Properties predicted by machine learning.

ML-r²SCAN+rVV10 gives Zn6H15C6SNO5 [P-1] an energy of formation of -0.5 eV/atom.
ML-DFT-r2SCAN gives Al3Cd on an a-ZrO2 substrate (remark: a learned potential made the glass) a unrelaxed work of separation of 1.9 J/m².
ML-DFT-r2SCAN gives the (0001) surface of Mg2BeB30C6N24 [P-3] an ionization energy of 5.1 eV.
ML-r²SCAN+rVV10 with HSE06 band edges gives holmium incorporated on the zinc sublattice (HoZn) in chalcopyrite zinc tin antimonide (under the most favorable growth conditions for the defect) (remark: further charges may be stable) a formation energy with Fermi level in mid gap of 2.1 eV.
ML-DFT-HSE06 predicts that glassy Si0.49Y0.42Al0.09O1.5N0.17 (remark: a learned potential made the glass) has a predicted gap with tail states of 5.0 eV.
ML-r²SCAN+U predicts that CaNpCrF9 [P-1] (remark: without LO-TO splitting) has a top optical phonon of 603 cm-1.
ML-r²SCAN+rVV10 gives Ca3Mg2Bi4 [C2/m] a plasma frequency of 2.1 eV.
ML-DFT-r2SCAN gives ScWN3 [C2/c] an energy of formation of -1.1 eV/atom.
ML-r²SCAN+U predicts that Ag2Nb4O11 [R3c] (at 300 K) has an isotopically pure lattice thermal conductivity of 1.4 W/(m K).
ML-r²SCAN+rVV10 predicts that amorphous Si70Sn30 oxide (remark: a learned potential made the glass) has a Young's modulus of 69 GPa.
ML-r²SCAN+rVV10 with HSE06 band edges predicts that a Li(110) coating on LiF(110) has an electron barrier of 3.7 eV.
ML-r²SCAN+rVV10 gives a dilute Ag solute in Bi [C2/m] a heat of solution from its element of 0.7 eV.
ML-DFT-r2SCAN predicts that LaVZn18Cu14 [P21/c] has a predicted band gap of 0.0 eV.
ML-DFT-r2SCAN predicts that the (100) surface of VSeBr [I-4m2] has an ionization energy of 5.5 eV.
ML-DFT-HSE06 gives the (11-20) surface of calcium titanate [R3c] (from the bulk band edges) an ionization energy of 7.6 eV.
ML-HSE06 + SOC gives the ZnxCd1−xSe (x = 0.3125)/GaAs1−xSbx (x = 0.875) heterojunction, pseudomorphic on InP(001) (remark: this method failed a lab check) a hole barrier from the first layer into the second of -1.5 eV.
ML-HSE06 + SOC gives the InxGa1−xP (x = 0.3125)/AlAs1−xPx (x = 0.9375) heterojunction, pseudomorphic on Al0.375Ga0.625P(001) (remark: this method failed a lab check) a hole barrier from the first layer into the second of 0.7 eV.
ML-DFT-r2SCAN gives YCuF6 [Ibam] a hole mass of 8 m_e.
ML-r²SCAN with HSE06 band edges predicts that the ZrC/diamond(110) contact (remark: this method failed a lab check) has an electron barrier of 4.2 eV.
ML-DFT-HSE06 predicts that Ca on Hg's site in Cu2HgSiSe4 [Pmn21] (remark: further charges may be stable) has a transition level above valence band (+1/0) of 0.0 eV.
ML-r²SCAN+rVV10 with HSE06 band edges gives nitrogen incorporated on the oxygen sublattice (NO) in Ba2OTe [P4/nmm] (under the most favorable growth conditions for the defect) (remark: further charges may be stable) a formation energy with Fermi level in mid gap of 1.4 eV.
ML-r²SCAN+rVV10 gives HgZn3S4 [I-42m] a bulk modulus of 77 GPa.
ML-r²SCAN+rVV10 gives MoReS3Cl [P-1] a mean electron mass of 0.9 m_e.
ML-DD-RSH-CAM gives magnesium incorporated on the aluminum sublattice (MgAl) in Hf2Ni2AlBi [I-42d] (remark: further charges may be stable) a transition level above valence band (0/-1) of 0.0 eV.
ML-r²SCAN+U+rVV10 predicts that Rb2MnBr5 [I4mm] has a hole mass of 1.4 m_e.
ML-DFT-r2SCAN gives LiScCr2O8 [C2] (remark: without LO-TO splitting) a top optical phonon of 1009 cm-1.
ML-DFT-r2SCAN predicts that CuTaO4 [Cmcm] has a shear modulus of 65 GPa.
ML-r²SCAN+rVV10 gives the (010) surface of Rh3CuAl4 [Pmmm] a work function of 4.9 eV.
ML-r²SCAN+rVV10 gives glassy SiO2-K2O-ZnO (molar ratio 61.4:13.6:25) (remark: a learned potential made the glass) a formation energy of -2.6 eV/atom.
ML-DFT-r2SCAN gives Ca8Cu4Ru2C5N5 [I-4m2] a shear modulus of 46 GPa.
ML-r²SCAN+rVV10 gives SiO2(001) [P41212] with a CuSe2(101) overlayer (remark: this method failed a lab check) a work of separation of 1.0 J/m².
ML-DFT-r2SCAN gives K4Al3Si3O12Br [P-43n] a bulk modulus of 61 GPa.